At the ML-r2SCAN+rVV10 level, TiN(001) deposited on LaB6(111) (calcium hexaboride structure) (remark: this method failed a lab check) shows a work of separation of 1.20 J/m².

At the ML-r2SCAN+rVV10 level, TiAl(101) deposited on In2O3(11−20) (corundum structure) (remark: this method failed a lab check) shows a work of separation of 3.40 J/m².

According to ML-r2SCAN+rVV10, NiAl(110) on MgF2(101) (rutile structure) (remark: this method failed a lab check) has a work of separation of 0.51 J/m².

According to ML-r2SCAN+rVV10, NiAl(110) deposited on LiYF4(112) (scheelite structure) (remark: this method failed a lab check) has a work of separation of 0.47 J/m².

According to ML-r2SCAN+rVV10, TiN(001) deposited on RhSi(110) (FeSi structure) (remark: this method failed a lab check) has a work of separation of 1.67 J/m².

According to ML-r2SCAN+rVV10, Sc(0001) on MoSi2(001) (molybdenum disilicide structure) (remark: this method failed a lab check) has a work of separation of 4.04 J/m².

According to ML-r2SCAN+rVV10, Zn(0001) deposited on Pd2Si(11−21) (Fe2P structure) (remark: this method failed a lab check) has a work of separation of 1.98 J/m².

According to ML-r2SCAN+rVV10, Zn(0001) deposited on WO3(010) (monoclinic tungsten trioxide structure) (remark: this method failed a lab check) has a work of separation of 0.52 J/m².

At the ML-r2SCAN+rVV10 level, Ir(111) deposited on Sn-terminated Zr2SnC(0001) (211 MAX structure) (remark: this method failed a lab check) shows a work of separation of 3.62 J/m².

According to ML-r2SCAN+rVV10, K(110) deposited on TiO2(100) (rutile structure) (remark: this method failed a lab check) has a work of separation of 0.93 J/m².

At the ML-r2SCAN+rVV10 level, Sb(0001) deposited on BeAl2O4(100) (olivine structure) (remark: this method failed a lab check) shows a work of separation of 0.54 J/m².

According to ML-r2SCAN+rVV10, Cd(0001) deposited on WO2(100) (tugarinovite structure) (remark: this method failed a lab check) has a work of separation of 0.89 J/m².

According to ML-r2SCAN+rVV10, CuPd(110) on ZrSi2(001) (C49 structure) (remark: this method failed a lab check) has a work of separation of 3.65 J/m².

According to ML-r2SCAN+rVV10, V(110) on ScB2(10−11) (aluminium diboride structure) (remark: this method failed a lab check) has a work of separation of 4.20 J/m².

According to ML-r2SCAN+rVV10, Al3Sc(111) deposited on TiO2(101) (rutile structure) (remark: this method failed a lab check) has a work of separation of 1.65 J/m².

At the ML-r2SCAN+rVV10 level, Pt3Sn(111) on ZrC(001) (rock salt structure) (remark: this method failed a lab check) shows a work of separation of 2.67 J/m².

According to ML-r2SCAN+rVV10, Cd(0001) on BaO-ended BaTiO3(001) (cubic perovskite structure) (remark: this method failed a lab check) has a work of separation of 0.51 J/m².

According to ML-r2SCAN+rVV10, Ag(001) deposited on LiGaO2(100) (β-NaFeO2 structure) (remark: this method failed a lab check) has a work of separation of 1.29 J/m².

According to ML-r2SCAN+rVV10, Cd(0001) on LaPO4(010) (monazite structure) (remark: this method failed a lab check) has a work of separation of 0.40 J/m².

At the ML-r2SCAN+rVV10 level, Pd(111) deposited on Nb-terminated NbB2(0001) (aluminium diboride structure) (remark: this method failed a lab check) shows a work of separation of 5.49 J/m².

At the ML-r2SCAN+rVV10 level, Ir(001) deposited on Al-terminated V2AlC(0001) (211 MAX structure) (remark: this method failed a lab check) shows a work of separation of 5.54 J/m².

According to ML-r2SCAN+rVV10, Na(110) on SiC(11−20) (4H structure) (remark: this method failed a lab check) has a work of separation of 1.28 J/m².

At the ML-r2SCAN+rVV10 level, Ru(0001) deposited on BeAl2O4(101) (olivine structure) (remark: this method failed a lab check) shows a work of separation of 1.50 J/m².

At the ML-r2SCAN+rVV10 level, RuAl(110) deposited on YB2(10−11) (aluminium diboride structure) (remark: this method failed a lab check) shows a work of separation of 3.32 J/m².

According to ML-r2SCAN+rVV10, Pt(001) deposited on V-terminated VB2(0001) (aluminium diboride structure) (remark: this method failed a lab check) has a work of separation of 6.11 J/m².

According to ML-r2SCAN+rVV10, Cr(110) deposited on BaO-terminated BaTiO3(001) (cubic perovskite structure) (remark: this method failed a lab check) has a work of separation of 0.84 J/m².

According to ML-r2SCAN+rVV10, Bi(0001) deposited on B-terminated MgB2(0001) (aluminium diboride structure) (remark: this method failed a lab check) has a work of separation of 1.32 J/m².

According to ML-r2SCAN+rVV10, In(101) deposited on YSi(010) (CrB structure) (remark: this method failed a lab check) has a work of separation of 1.60 J/m².

According to ML-r2SCAN+rVV10, Pd(001) on Ta2O5(110) (B-type pentoxide structure) (remark: this method failed a lab check) has a work of separation of 1.25 J/m².

According to ML-r2SCAN+rVV10, Pd(111) on Pd-ended PdCoO2(0001) (delafossite structure) (remark: this method failed a lab check) has a work of separation of 4.18 J/m².

According to ML-r2SCAN+rVV10, Zn(0001) deposited on Hf-terminated SrHfO3(010) (orthorhombic perovskite structure) (remark: this method failed a lab check) has a work of separation of 0.80 J/m².

At the ML-r2SCAN+rVV10 level, Bi(0001) deposited on Zr-terminated SrZrO3(010) (orthorhombic perovskite structure) (remark: this method failed a lab check) shows a work of separation of 0.43 J/m².